# Output of a DFT surrogate for materials that may not exist

At the ML-r²SCAN level, C₁₀H₁₂N₂O₅ [P2₁, #4] shows a total (electronic + ionic) dielectric constant of 4.1.
At the ML-r²SCAN and r²SCAN+rVV10 level, TiTaVCo₃Sn₂Bi [Cm, #8] shows a total (electronic + ionic) dielectric constant of 35.
According to ML-r²SCAN and r²SCAN+rVV10, CdIn₂Se₂S₂ [R3̄m, #166] has a total (electronic + ionic) dielectric constant of 11.
According to ML-r²SCAN, Ag2Zn3F8 [C2/m] has a total (electronic + ionic) dielectric constant of 7.